# A fitted model's guesses for materials that may not exist (not first-principles results)

ML-HSE06+SOC run on MgSe/InAs heterojunction, (110) orientation, at the in-plane lattice constant of InP (remark: this method failed a lab check) finished: hole barrier from the first layer into the second = -2.03 eV
ML-HSE06+SOC run on Ge0.6875Si0.3125/MgSe0.875S0.125 heterojunction, (001) orientation, at the in-plane lattice constant of Si0.4375Ge0.5625 (remark: this method failed a lab check) finished: hole barrier from the first layer into the second = 2.05 eV
ML-HSE06+SOC run on In0.3125Al0.25Ga0.4375As/Al0.375Ga0.625As0.625Sb0.375 heterojunction, (001) orientation, at the in-plane lattice constant of InP (remark: this method failed a lab check) finished: hole barrier from the first layer into the second = -0.25 eV
ML-HSE06+SOC run on GaP/AlSb0.4375As0.5625 heterojunction, (110) orientation, at the in-plane lattice constant of InP (remark: this method failed a lab check) finished: hole barrier from the first layer into the second = -0.05 eV
ML-HSE06+SOC run on In0.1875Al0.8125P/AlAs on GaAs(110) (remark: this method failed a lab check) finished: hole barrier from the first layer into the second = -0.31 eV
ML-HSE06+SOC run on AlP/In0.125Al0.6875Ga0.1875As0.75Sb0.25 heterojunction, (001) orientation, at the in-plane lattice constant of GaAs (remark: this method failed a lab check) finished: hole barrier from the first layer into the second = -1.05 eV
ML-HSE06+SOC run on InP0.6875As0.3125/Ga0.375Al0.625Sb heterojunction, (001) orientation, at the in-plane lattice constant of GaAs (remark: this method failed a lab check) finished: hole barrier from the first layer into the second = -0.94 eV
ML-HSE06+SOC run on MgTe0.125S0.875/Sn0.125Si0.875 heterojunction, (110) orientation, at the in-plane lattice constant of InP (remark: this method failed a lab check) finished: hole barrier from the first layer into the second = -1.75 eV
ML-HSE06+SOC run on ZnTe0.4375S0.5625/Al0.625In0.375P heterojunction, (001) orientation, at the in-plane lattice constant of GaAs (remark: this method failed a lab check) finished: hole barrier from the first layer into the second = 0.32 eV
ML-HSE06+SOC run on In0.875Ga0.125As0.4375P0.5625/In0.375Ga0.625As0.25P0.75 on In0.25Al0.75P(001) (remark: this method failed a lab check) finished: hole barrier from the first layer into the second = 0.31 eV
ML-HSE06+SOC run on Zn0.5Cd0.5S0.8125Te0.1875/In0.3125Ga0.6875P on Ge(110) (remark: this method failed a lab check) finished: hole barrier from the first layer into the second = -0.37 eV
ML-HSE06+SOC run on In0.625Ga0.375As0.75Sb0.25/Hg0.5625Cd0.4375Se0.9375Te0.0625 heterojunction, (001) orientation, at the in-plane lattice constant of InAs0.9375Sb0.0625 (remark: this method failed a lab check) finished: hole barrier from the first layer into the second = 0.52 eV
ML-HSE06+SOC run on In0.1875Al0.8125N0.5625P0.4375/Ga0.6875Al0.3125P heterojunction, (001) orientation, at the in-plane lattice constant of GaAs (remark: this method failed a lab check) finished: hole barrier from the first layer into the second = -0.45 eV
ML-HSE06+SOC run on InP0.375As0.625/Ga0.625In0.375As heterojunction, (110) orientation, at the in-plane lattice constant of InP (remark: this method failed a lab check) finished: hole barrier from the first layer into the second = -0.06 eV
ML-HSE06+SOC run on In0.3125Ga0.6875As0.1875Sb0.8125/Ga0.75In0.25Sb heterojunction, (001) orientation, at the in-plane lattice constant of GaSb (remark: this method failed a lab check) finished: hole barrier from the first layer into the second = -0.12 eV
ML-HSE06+SOC run on In0.125Ga0.875As0.25P0.75/In0.75Al0.125Ga0.125As0.0625P0.9375 on GaAs(110) (remark: this method failed a lab check) finished: hole barrier from the first layer into the second = 0.07 eV